Estimates, from a fitted model

For each compound: ML-estimated average atomic volume [Å^3]; ML-estimated bulk modulus K [GPa]; ML-estimated formation enthalpy [eV/atom]; ML-estimated Debye temperature θ_D [kelvin]; ML-estimated temperature of fusion [K]
HoZnB5S10 is 17.96 58 -0.83 370 1159
V5Sb3Mo4P3Rh3 is 15.48 167 -0.49 340 1562
I41/acd MgC2H16O10 is 8.76 20.6 -1.17 380 441
Sm2SiFeO6 is 11.50 172 -3.20 470 1844
ZnP2H4S4 is 17.75 14.1 -0.30 230 542
Sr2CuSi2O7 is 13.82 99 -2.95 460 1847
Sr6BeGa2S8Cl4 is 24.0 46.9 -2.06 280 1347
P-62m DyMgGa is 22.4 66 -0.53 340 1428
Yb4Sn2S3O7 is 14.96 127 -2.64 340 1861
H8C2TeS2N4Cl2 is 13.85 12.1 -0.19 220 456
Rb9C5O12F5 is 17.52 28.5 -2.19 240 875
Ru6As4H17O27 is 9.44 65 -1.13 400 807
AgCu2TaS4 is 21.9 35.8 -0.66 220 1242
BaBeBF is 16.93 60 -1.56 370 1508
strontium thiogallate is 23.6 40.9 -1.39 290 1394
Ca2LaGaCo2O7 is 12.54 129 -2.57 440 1837
Cs2F6InK is 19.69 34.2 -3.01 240 1304
K2CuS2O8 is 14.66 30.8 -1.77 310 886
LiTbGeO4 is 12.43 113 -2.84 450 1752
SmSeAu is 23.3 74 -1.31 200 1733
K4As6Te3O24 is 15.43 33.9 -1.52 300 1021
Li6MnSnSe4S2 is 20.6 37.7 -1.17 270 1136
BaPr2CdS5 is 24.8 60 -2.04 260 1665
Immm MgCo2O3 is 9.61 162 -1.87 590 1978
CdSbSe2I is 28.6 29.4 -0.44 160 865
HoNiAl2 is 17.54 97 -0.65 390 1533
Na2Ce3CF3 is 19.90 49.1 -2.18 280 1504
Eu2Ge6O11 is 14.12 81 -2.20 350 1377
N6O5 is 14.11 6.7 0.20 180 204
Na2LiBr3 is 24.9 22.1 -1.85 230 847
Na3SrVCO7 is 13.49 48.3 -2.34 380 1116
P21/c AlBAs2H5NO9 is 10.22 33.8 -1.59 420 696